Estimates from a network trained on simulations for possibly hypothetical materials (not calculations):

When single-layer platinum ditelluride/hafnium(10-10) is calculated with ML-r2SCAN+rVV10 with HSE06 band edges (remark: this method failed a lab check), the φBn is 1.27 eV.
When MgF2 in Pbcn (at 300 K) is calculated with ML-DFT-r2SCAN, the lattice thermal conductivity without isotope scattering is 14.2 W m⁻¹ K⁻¹.
When monoclinic In2Zn8Cs2Te4Se7 in P2_1/c is calculated with ML-r2SCAN+rVV10, the electron effective mass is 0.36 m₀.
We ran ML-DFT-r2SCAN on monoclinic PdZn8Zr7As8 in Pm and found that its heat of formation is -0.74 eV per atom.
We ran ML-DFT-HSE06 on monoclinic Ga2MnS4(1 0 1) in Pm (from the bulk band edges) and found that its IP is 6.46 eV.
When V3Ge/β-Ga2O3(100) is calculated with ML-r2SCAN with HSE06 band edges (remark: this method failed a lab check), the φBn is 0.28 eV.
When TaMoN/silicon(001), with interfacial O is calculated with ML-r2SCAN with HSE06 band edges (remark: this method failed a lab check), the φBn is 0.54 eV.
We ran ML-r2SCAN+rVV10 on monolayer α-In2Se3 (tetrahedral In down) on CoSi2(111) and found that its unrelaxed separation energy per unit area is 0.31 J/m2.
When orthorhombic PdCaP2O7 in Imma is calculated with ML-DFT-r2SCAN (remark: without LO-TO splitting), the top zone-centre optical mode is 1210 cm^-1.
We ran ML-r2SCAN+rVV10 with HSE06 band edges on the gold(111)/thallium iodide (001) interface (remark: this method failed a lab check) and found that its φBn is 1.03 eV.
We ran ML-DFT-r2SCAN on melt-quenched amorphous Al0.49Y0.32Si0.13Ta0.06O1.62 (remark: a learned potential made the glass) and found that its predicted Eg (with band tails) is 4.30 eV.
We ran ML-HSE06 with spin-orbit coupling where it matters, averaged at 300 K on rhombohedral Ta2RbPo4H3 in R3m and found that its HSE06 mean hole effective mass mh* is 0.43 m₀.